Approximate values from a learned model for materials that may not exist.

compound & symmetry & method & phonon free energy at 200 K [meV/atom] \\
\hline
CrZr3Se8 & I4mm & ML-r2SCAN+rVV10 & 0 \\